formula	space group	method	optical index n
SrGa(BO₃)F₂	P6̄2c	ML-r2SCAN	1.639
magnesium copper fluoride (MgCu₂F₈)	I422	ML-r2SCAN	1.67